Surrogate-model predictions

[ML-estimated HSE06] alpha-Al2O3 [R-3c], Cl on O's site next to interstitial O: Eb (neutral pair from neutral constituents, > 0 is attractive) = 4.41 eV
[ML-estimated HSE06] elemental silicon, (Li_i + S_Si) complex (remark: shallow levels aren't counted): transition level ε(+/0) measured down from the CBM = 0.09 eV
[ML-r²SCAN] zinc telluride, migration of the Sn interstitial, charge state -2: migration barrier = 0.94 eV
[ML-HSE06] bixbyite diindium trioxide, (Be_i + Zr_In) complex: Eb (neutral pair from neutral constituents, > 0 is attractive) = -0.73 eV
[ML-HSE06] rhombohedral perovskite lanthanum aluminium oxide, (Sr_La + Fe_La) complex: Eb (EF at the VBM, > 0 is attractive) = 0.27 eV
[surrogate HSE06] boron nitride [F-43m], (Y_B + O_N) complex: Eb (neutral pair from neutral constituents, > 0 is attractive) = 1.97 eV
[surrogate HSE06] aluminium nitride, (Zn_Al + Sn_Al) complex: Eb ((Sn_Al-Zn_Al)^{2-} from Sn_Al^{-} + Zn_Al^{-}, > 0 is attractive) = -0.31 eV
[estimated HSE06] germanium, (Sn_Ge + Co_Ge) complex: Eb (EF at the VBM, > 0 is attractive) = 0.07 eV